Calculated results with some random noise added

## GaN (P63mc), migration of interstitial Mo, wurtzite, charge +2, unpaired electrons: 2
approximate HSE06 results
migration barrier (within the (0 0 1) plane): 1.05 eV

## garnet Y3Al5O12, vacancy-mediated Cl_O (V_O partner), q = +1
approximate r2SCAN results
remark: At the highest saddle the closed shell isn't the lowest electronic state
migration barrier (in all three dimensions): 3.8 eV

## ZnSe (F-43m), interstitial potassium diffusion, zinc-blende, charge +1
approximate r2SCAN results
energy barrier for diffusion (excluding formation) (in all three dimensions): 0.34 eV

## Al2O3 (R-3c), Ge in interstitial configuration, q = +4, corundum
approximate r2SCAN results
migration barrier (in all three dimensions): 3.9 eV

## Si3N4 (P63/m), +1 state of the interstitial Br atom, β-phase
approximate r2SCAN results
diffusion barrier (along [0 0 1]): 0.19 eV

## germanium, Ti in interstitial configuration, q = +1, unpaired electrons: 3
approximate r2SCAN results
migration barrier (in all three dimensions): 0.72 eV

## HfZrO4, Pd interstitial in charge state +2, ordered ferroelectric
approximate r2SCAN results
kinetic barrier to long-range diffusion (along [1 0 0]): 2.13 eV